{"compound": "AlBiGeO6", "space_group": "P42nm", "system": "at 300 K", "method": "ML-r2SCAN+U", "phonon thermal conductivity parallel to c [W m⁻¹ K⁻¹]": 16}
{"compound": "K2B2P7", "space_group": "C2/c, monoclinic", "system": "at 300 K", "method": "ML-r2SCAN", "phonon thermal conductivity parallel to c [W m⁻¹ K⁻¹]": 1.5}
{"compound": "MgV2O2(PO4)2", "space_group": "P1, triclinic", "system": "at 300 K", "method": "ML-r2SCAN+U", "phonon thermal conductivity parallel to c [W m⁻¹ K⁻¹]": 6}
{"compound": "CuHgAgF6", "space_group": "P42nm, tetragonal", "system": "at 300 K", "method": "ML-r2SCAN", "phonon thermal conductivity parallel to c [W m⁻¹ K⁻¹]": 1.5}
{"compound": "AlW3O8", "space_group": "P-1, triclinic", "system": "at 300 K", "method": "ML-r2SCAN+U", "phonon thermal conductivity parallel to c [W m⁻¹ K⁻¹]": 15}
{"compound": "ScFe2HSe3S2", "space_group": "P212121, orthorhombic", "system": "at 300 K", "method": "ML-r2SCAN+rVV10", "phonon thermal conductivity parallel to c [W m⁻¹ K⁻¹]": 1.7}
{"compound": "Sr5Ta4O15", "space_group": "P-3m1, trigonal", "system": "at 300 K", "method": "ML-r2SCAN", "phonon thermal conductivity parallel to c [W m⁻¹ K⁻¹]": 1.8}
{"compound": "NaTmO2", "space_group": "R-3m, rhombohedral", "system": "at 300 K", "method": "ML-r2SCAN+rVV10", "phonon thermal conductivity parallel to c [W m⁻¹ K⁻¹]": 4}
{"compound": "CuCoO2", "space_group": "R-3m, rhombohedral", "system": "at 300 K", "method": "ML-r2SCAN", "phonon thermal conductivity parallel to c [W m⁻¹ K⁻¹]": 123}
{"compound": "Sr2CaBi2", "space_group": "P-3m1, trigonal", "system": "at 300 K", "method": "ML-r2SCAN+rVV10", "phonon thermal conductivity parallel to c [W m⁻¹ K⁻¹]": 1.5}
{"compound": "Sr2MgRhO6", "space_group": "I4/m, tetragonal", "system": "at 300 K", "method": "ML-r2SCAN+U", "phonon thermal conductivity parallel to c [W m⁻¹ K⁻¹]": 2.5}
{"compound": "La3InSe6", "space_group": "R-3m, rhombohedral", "system": "at 300 K", "method": "ML-r2SCAN+rVV10", "phonon thermal conductivity parallel to c [W m⁻¹ K⁻¹]": 1.3}
{"compound": "BaMo4O8(AsO4)2", "space_group": "I-42m, tetragonal", "system": "at 300 K", "method": "ML-r2SCAN+U", "phonon thermal conductivity parallel to c [W m⁻¹ K⁻¹]": 0.8}
{"compound": "Na3CoO3", "space_group": "P-1, triclinic", "system": "at 300 K", "method": "ML-r2SCAN", "phonon thermal conductivity parallel to c [W m⁻¹ K⁻¹]": 3.0}
{"compound": "NiSe6O13", "space_group": "R-3, rhombohedral", "system": "at 300 K", "method": "ML-r2SCAN+U", "phonon thermal conductivity parallel to c [W m⁻¹ K⁻¹]": 1.6}
{"compound": "K3Fe3GeI11", "space_group": "Pnma", "system": "at 300 K", "method": "ML-r2SCAN+U+rVV10", "phonon thermal conductivity parallel to c [W m⁻¹ K⁻¹]": 0.32}
{"compound": "Na2Au2P2S6", "space_group": "C2, monoclinic", "system": "at 300 K", "method": "ML-r2SCAN", "phonon thermal conductivity parallel to c [W m⁻¹ K⁻¹]": 0.6}
{"compound": "CaNi2O4", "space_group": "P-1, triclinic", "system": "at 300 K", "method": "ML-r2SCAN+U", "phonon thermal conductivity parallel to c [W m⁻¹ K⁻¹]": 8}
{"compound": "KRbHfSi2O7", "space_group": "Pc", "system": "at 300 K", "method": "ML-r2SCAN", "phonon thermal conductivity parallel to c [W m⁻¹ K⁻¹]": 1.5}
{"compound": "Ac2CoAlSe6", "space_group": "R-3, rhombohedral", "system": "at 300 K", "method": "ML-r2SCAN+U", "phonon thermal conductivity parallel to c [W m⁻¹ K⁻¹]": 1.2}
{"compound": "Cs2O", "space_group": "Pnma, orthorhombic", "system": "at 300 K", "method": "ML-r2SCAN+rVV10", "phonon thermal conductivity parallel to c [W m⁻¹ K⁻¹]": 0.7}
{"compound": "Cu2CdGeTeO3", "space_group": "Cm, monoclinic", "system": "at 300 K", "method": "ML-r2SCAN", "phonon thermal conductivity parallel to c [W m⁻¹ K⁻¹]": 1.9}
{"compound": "SnWO4", "space_group": "P21/c, monoclinic", "system": "at 300 K", "method": "ML-r2SCAN", "phonon thermal conductivity parallel to c [W m⁻¹ K⁻¹]": 1.5}
{"compound": "CaAl2O4", "space_group": "Pnma, orthorhombic", "system": "at 300 K", "method": "ML-r2SCAN+U", "phonon thermal conductivity parallel to c [W m⁻¹ K⁻¹]": 13}